A fitted model's guesses for known or invented materials (not calculations).

We ran ML-r2SCAN and r2SCAN+rVV10 on MgInAsS in R3m and found that its low-frequency dielectric constant is 10.1. We ran ML-DFT (r2SCAN) on amorphous Si90Ba10 oxynitride with 10% N (remark: a learned potential made the glass) and found that its low-frequency dielectric constant is 5.55.